fcc Mg, isolated Cu impurity by ML-DFT (r2SCAN) => solution energy relative to the elemental solute 0.32 eV
83HfO2–6.4Al2O3–10.6TiO2 glass (mol%) by ML-r2SCAN+rVV10 (remark: a learned potential made the glass) => Young's modulus (Y) 149 GPa